Compound & Symmetry & Method & Estimated band gap E_g [eV] \\
\hline
AgNb2Te4 & C2/m & ML-HSE06 & 0.00 \\
GeHf3O8 & Immm & ML-G0W0 with spin-orbit coupling & 5.34 \\
ordered CdSe0.125S0.875 & F-43m & ML-HSE06 & 2.01 \\
Cs3Mg3Pa3Zn4TeS15 & Pmn21 & ML-HSE06 & 2.20 \\